About these data: all values are estimated by a machine-learned model of the named method and are neither calculated nor measured. Some random noise has been added.

For an interstitial Nb atom bound to a complex of one vacancy and two Be on adjoining lattice sites in α-germanium, we find the ML-predicted HSE06 interstitial binding energy (relative to the existing neutral cluster and a distant neutral interstitial, positive if bound) to be about 2.79 eV.
Going by ML-predicted r2SCAN, the work of separation after relaxation for a layer of Pd (111) on a substrate of TiN (110) with a sheet density of 7.9e14 Mg atoms per cm² sandwiched between them (remark: not checked against measurements) should be 2.8 J m⁻².
Evaluating the total complex binding energy (summed formation energies of the neutral constituents minus that of the neutral cluster) for a vacancy whose nearest neighbours include three S and one Ga in diamond-cubic Ge (Fd-3m) with ML-predicted HSE06 gives 6.6 eV.
The ML-predicted HSE06 prediction for the E_bind (positive means attraction) for neutral defects of a complex of oxygen incorporated on the phosphorus sublattice and sodium incorporated on the indium sublattice in InP is 2.11 eV.
The short answer is that the ML-predicted HSE06 binding energy (positive if they attract) (between neutral defects) for the (Cuᵢ + Clᵢ) complex in Ge is about 0.5 eV.
Our ML-predicted HSE06 estimate of the binding energy of the complex for neutral pair from neutral constituents (positive = bound) for interstitial Ag next to interstitial Ni in theta-Al2O3 (C2/m) is about 0.7 eV.
Going by ML-predicted r2SCAN, the solute segregation energy (energy with the dopant at its preferred interface site less that with it in the semiconductor) for an interface between Pd (fcc) and SiGe (100) containing an extra Fe atom between lattice sites (remark: an idealized interface) should be -1.4 eV.
The ML-predicted HSE06 data give the binding energy E_b (positive means attraction) for neutral defects for interstitial Co next to interstitial Mn in zinc-blende ZnSe (F-43m) as 1.5 eV.
We report the ML-predicted r²SCAN+rVV10 separation energy per unit area (after relaxation, impurity kept on the side that minimizes the energy) for the Ni (111)/LiTaO3 (11-20) interface after the addition of H at 13.5 atoms per nm² (remark: this method failed a lab check: a work of adhesion's change between two substrates) as 0.6 J m⁻².
The pairing energy (energy cost of separating the pair) for neutral pair from neutral constituents obtained with ML-predicted HSE06 for B at an interstitial site neighboring Hf replacing Ge (B_i–Hf_Ge) in zinc-blende SiGe (long-range-ordered alloy) is 3.6 eV.
The bulk-to-interface transfer energy (dopant energy at the best interface site minus that in the semiconductor) for one S atom in an interstitial position in the interfacial region of Sb/SiGe (110) (remark: an idealized interface), according to ML-predicted r2SCAN, is about -3.78 eV.
